Surrogate-model predictions for real and hypothetical materials:

BiCu₃SnS₄ (space group P1, No. 1) by ML-r²SCAN+rVV10 => G 20.9 GPa
FrSF₅ (space group Pnma, No. 62) by ML-r2SCAN => CBM effective mass 3.0 m_e
SiTeO5 (space group Pna21) by ML-r²SCAN+rVV10 (remark: without LO-TO splitting) => highest phonon wavenumber at q = 0 (without LO–TO splitting) 1088 1/cm
Tl3AlP4 (space group P-43m), (100) surface by ML-r2SCAN => surface energy γ 0.61 J m⁻²
Y5Si4 (space group Fm-3m) by ML-r2SCAN => formation energy -0.73 eV per atom
CrSnS₄(100) (space group C2/m, No. 12) by ML-r²SCAN+rVV10 => surface energy γ 0.22 J m⁻²
CaO₂(001) (I4/mmm)/Sr₃Ti₂O₇(001) (I4/mmm) interface by ML-r²SCAN+rVV10 (remark: this method failed a lab check) => work of separation 0.59 J m⁻²
ZrPd gate on a-Al₂O₃ by ML-r2SCAN (remark: a learned potential made the glass) => W_sep (unrelaxed) 2.70 J m⁻²
Mn2Fe3Cu5O10 (space group P2221) by ML-r²SCAN+U => hole effective mass 6.8 m_e
K₂TcCl₆ (space group P2₁/c, No. 14) by ML-r²SCAN+rVV10 and HSE06 => ion-clamped dielectric constant 3.15
amorphous Zr59La22Co19 oxide by ML-r2SCAN (remark: a learned potential made the glass) => static dielectric constant 22.8
In₉Bi₃As₄Se₁₂ (space group P2₁, No. 4) by ML-r2SCAN => total (electronic + ionic) dielectric constant 16.0
C₇H₄Cl₂N₄ (space group P2₁/c, No. 14), C_{Cl}, under the most favorable growth conditions for the defect by ML-r²SCAN+rVV10 with HSE06 band edges (remark: further charges may be stable) => formation energy (EF = Eg/2) 2.64 eV
amorphous Zr36Ti26Bi21Ce17 oxide by ML-r2SCAN (remark: a learned potential made the glass) => static dielectric constant 24.4
Tb2Tl (space group Pmmn) by ML-r2SCAN => K0 57 GPa
TaC(100) (Fm-3m)/LiBr(100) (Fm-3m) interface by ML-r²SCAN+rVV10 (remark: this method failed a lab check) => work of separation 0.46 J m⁻²
amorphous Te43Si37N20 oxide by ML-r²SCAN+rVV10 (remark: a learned potential made the glass) => E-modulus 52.3 GPa
Sr₄HfO₆ (space group R-3c, No. 167), O vacancy (V_{O}) diffusion, ion charge: -2, path: the easiest by ML-r²SCAN on a learned potential's paths => migration energy ΔEm 0.66 eV
Ru in the Ni matrix (T = 400 K) by ML-r2SCAN => Gibbs free energy of grain boundary segregation -0.23 eV
Ag₂AlInO₄ (space group P-3m1, No. 164), Ti_{Al} by ML-HSE06 (remark: further charges may be stable) => (+/0) charge transition level above the VBM 1.82 eV
Y₂CdHfO₆ (space group R3, No. 146) by ML-r2SCAN => hole effective mass 3.7 m_e
Ca₂ScRuGa₃Ge₂ (space group Amm2, No. 38) by ML-r2SCAN => intraband plasma frequency 2.89 eV
BaSe2 (space group C2/c), (20-1) surface, from the bulk band edges by ML-HSE06 => ionisation energy 4.89 eV
Sr6YCo4B2Pd3O18 (space group P-1) by ML-r²SCAN+U+rVV10 (remark: without LO-TO splitting) => highest phonon wavenumber at q = 0 (without LO–TO splitting) 1207 1/cm